Surrogate-model predictions for known or invented materials (not simulated directly):

Formula  Symmetry  Functional  Optical refractive index
Fe$_2$Te$_4$O$_{11}$  P2$_1$/c, No. 14  ML-r²SCANh, of the electrons alone, at long wavelengths  2.1
Na$_3$Ba$_2$H$_7$  I4/mmm, No. 139  ML-r²SCAN, of the electrons alone, at long wavelengths  1.9
AgInO(SeO4)  C2/c  ML-DFT (r2SCAN)  1.9
MgP$_2$N$_4$  I-4, No. 82  ML-r²SCAN, of the electrons alone, at long wavelengths  2.0
ZrTeMoO8  P3m1  ML-r²SCAN and r²SCAN+rVV10  2.0
NaAl(SeS$_4$)$_2$  R-3c, No. 167  ML-hybrid DFT (HSE06)  2.3
K2Na12Si3Mo2O16  P1  ML-DFT (r2SCAN)  1.7
PdH$_6$C$_4$O$_4$  P2$_1$/m, No. 11  ML-hybrid DFT (HSE06)  1.65
Cs2SnSe5  P-1  ML-hybrid DFT (HSE06)  2.2
Sc4O7  P-1  ML-hybrid DFT (HSE06)  2.0
selenate jarosite RbFe$_3$(SeO$_4$)$_2$(OH)$_6$  -  ML-r²SCAN+U and HSE06  1.8
FeMgSr2Si4O12  C2  ML-r²SCAN+U and HSE06  1.7
NaFeTi$_3$O$_8$  Cm, No. 8  ML-hybrid DFT (HSE06)  2.2
Sr$_2$CrO$_4$  I4/mmm, No. 139  ML-DFT (r2SCAN)  2.3
Ag$_4$TiO$_4$  P-1, No. 2  ML-HSE06, of the electrons alone, at long wavelengths  2.3
Ca2La4Ti2S9O3  P21  ML-hybrid DFT (HSE06)  2.4
Mg$_3$CoIrO$_6$  C2/c, No. 15  ML-hybrid DFT (HSE06)  2.1
ZrCu$_2$Ag$_2$GeS$_6$  P2$_1$, No. 4  ML-r²SCANh, of the electrons alone, at long wavelengths  2.6
PaCdInICl6  P1  ML-r²SCAN and r²SCAN+rVV10  1.9
Sm$_3$SbO$_3$  C2/m, No. 12  ML-DFT (r2SCAN)  2.9
Bi$_2$CoO$_3$(SeO$_4$)  Pbcm, No. 57  ML-r²SCAN+U+rVV10 and HSE06  2.1
Ag3Mg2AsO6  P3112  ML-DFT (r2SCAN)  2.2
Ba$_4$La$_6$Mn$_2$Si$_2$O$_{19}$  P2$_1$, No. 4  ML-r²SCAN+U and HSE06  1.9
Cu2Si2O5  C2  ML-hybrid DFT (HSE06)  1.7